Values estimated by a neural network for possibly hypothetical materials (not first-principles results):

Compound  Theory  Remark  Estimated Tauc gap [eV]
amorphous Zn54Sb17W16Al13 oxide  ML-r2SCAN with HSE06's shift  a learned potential made the glass; this method failed a lab check  3.7
a-Si0.53Ti0.25Al0.22O1.89  ML-r2SCAN with HSE06's shift  a learned potential made the glass; this method failed a lab check  4.6
a-Si0.57Ge0.33Zr0.1O2  ML-r2SCAN with HSE06's shift  a learned potential made the glass; this method failed a lab check  5.9
a-As38Ge43Te19  ML-r2SCAN with HSE06's shift  a learned potential made the glass; this method failed a lab check  0.4
a-Ga25S12Ti63  ML-r2SCAN with HSE06's shift  a learned potential made the glass; this method failed a lab check  2.9
a-Ge14In16Se70  ML-r2SCAN with HSE06's shift  a learned potential made the glass; this method failed a lab check  1.5
amorphous Ba21Te79  ML-r2SCAN with HSE06's shift  a learned potential made the glass; this method failed a lab check  1.1
a-Ga14P86  ML-r2SCAN with HSE06's shift  a learned potential made the glass; this method failed a lab check  1.7
a-Al0.81B0.19O1.5  ML-r2SCAN with HSE06's shift  a learned potential made the glass; this method failed a lab check  5.9
a-Sn0.63W0.21Ga0.16O2.13  ML-r2SCAN with HSE06's shift  a learned potential made the glass; this method failed a lab check  3.4
a-Si65Te35  ML-r2SCAN with HSE06's shift  a learned potential made the glass; this method failed a lab check  1.0
a-Al0.56Hf0.44OxNy (N/(N+O) = 0.2)  ML-r2SCAN with HSE06's shift  a learned potential made the glass; this method failed a lab check  4.4
a-Ba28Sb25Te47  ML-r2SCAN with HSE06's shift  a learned potential made the glass; this method failed a lab check  1.3
amorphous Li67Al27Hf6 oxide  ML-r2SCAN with HSE06's shift  a learned potential made the glass; this method failed a lab check  5.4
a-In3Sn11Te86  ML-r2SCAN with HSE06's shift  a learned potential made the glass; this method failed a lab check  0.3
amorphous Nb28S41Se31  ML-r2SCAN with HSE06's shift  a learned potential made the glass; this method failed a lab check  1.7
a-As45La47Sb8  ML-r2SCAN with HSE06's shift  a learned potential made the glass; this method failed a lab check  1.8
a-Sn0.35Zn0.31In0.27Zr0.07O1.555  ML-r2SCAN with HSE06's shift  a learned potential made the glass; this method failed a lab check  2.4
a-Hf0.4La0.36Zr0.24OxNy (N/(N+O) = 0.39)  ML-r2SCAN with HSE06's shift  a learned potential made the glass; this method failed a lab check  3.3
a-Si0.76B0.24OxNy (N/(N+O) = 0.42)  ML-r2SCAN with HSE06's shift  a learned potential made the glass; this method failed a lab check  5.2
a-Ba0.81Y0.19O1.095  ML-r2SCAN with HSE06's shift  a learned potential made the glass; this method failed a lab check  3.7
a-Fe30Sb11Se59  ML-r2SCAN with HSE06's shift  a learned potential made the glass; this method failed a lab check  1.6
amorphous Si65Zr35 oxide  ML-r2SCAN with HSE06's shift  a learned potential made the glass; this method failed a lab check  5.8
a-As69Sb15Te16  ML-r2SCAN with HSE06's shift  a learned potential made the glass; this method failed a lab check  0.5
a-Ge49Se45Te6  ML-r2SCAN with HSE06's shift  a learned potential made the glass; this method failed a lab check  0.8
a-Zr0.46Al0.34La0.2O1.73  ML-r2SCAN with HSE06's shift  a learned potential made the glass; this method failed a lab check  5.4
a-As77Ge23  ML-r2SCAN with HSE06's shift  a learned potential made the glass; this method failed a lab check  0.8
a-Ge22P6Se72  ML-r2SCAN with HSE06's shift  a learned potential made the glass; this method failed a lab check  1.7
a-Ti0.49Ge0.36W0.15O2.15  ML-r2SCAN with HSE06's shift  a learned potential made the glass; this method failed a lab check  4.2
a-Al0.96Hf0.04O1.52  ML-r2SCAN with HSE06's shift  a learned potential made the glass; this method failed a lab check  5.8
a-Ga11Se83Si6  ML-r2SCAN with HSE06's shift  a learned potential made the glass; this method failed a lab check  1.4
amorphous Ga45Ge9Se46  ML-r2SCAN with HSE06's shift  a learned potential made the glass; this method failed a lab check  1.3